crystal & symmetry & case & theory & ionization energy [eV] \\
\hline
monoclinic CrAl$_2$O$_5$ (20$\bar{1}$) & C2/c & from the bulk band edges & ML-DFT-HSE06 & 8.26 \\
orthorhombic Rb$_2$Cr$_2$O$_9$As$_2$ (201) & Pnma & from the bulk band edges & ML-DFT-HSE06 & 6.37 \\